Learned estimates of DFT results for materials that may not exist:

ML-r2SCAN+U gives monoclinic Sn29Rh2O32 (Cm) a bulk modulus of 36 GPa.